Machine-learning estimates, not calculations

| Compound | Method | Remark | W_sep [J/m^2] |
|---|---|---|---|
| hexagonal Pd2Si(10-10) on a tetragonal RbAlF4(100) substrate | estimated r2SCAN+rVV10 | this method failed a lab check: work of separation | 0.4 |
| P6/mmm NbB2(10-11) on Fm-3m LaBi(100) | estimated r2SCAN+rVV10 | - | 1.54 |
| Pm-3m TbZn(100) on P-3m1 Hf2N2S(01-11) | estimated r2SCAN+rVV10 | this method failed a lab check: work of separation | 2.27 |
| rhombohedral AlF3(11-20) on a cubic Rb2Te(110) substrate | estimated r2SCAN+rVV10 | - | 0.52 |
| P213 CoSi(110) on Fm-3m K2S(111) | estimated r2SCAN+rVV10 | this method failed a lab check: work of separation | 0.58 |
| Cr(110) on WO2(100) (tugarinovite structure) | estimated r2SCAN+rVV10 | this method has passed no lab check, and failed one on pairs that react | 2.91 |
| TiSi2(001) (Fddd) on a cubic ScNi2(111) substrate | estimated r2SCAN+rVV10 | - | 5.02 |
| cubic TiN(100) on an orthorhombic V3B4(110) substrate | estimated r2SCAN+rVV10 | - | 3.81 |
| cubic Li3NbO4(110) on a tetragonal AgInSe2(110) substrate | estimated r2SCAN+rVV10 | - | 0.63 |
| tetragonal Sn(110) on a cubic BAs(110) substrate | estimated r2SCAN+rVV10 | this method failed a lab check: work of separation | 1.18 |
| hexagonal Ti2GaN(10-11) on a hexagonal MoP(10-11) substrate | estimated r2SCAN+rVV10 | - | 3.37 |
| orthorhombic LaYO3(001) on a cubic CdS(110) substrate | estimated r2SCAN+rVV10 | - | 1.02 |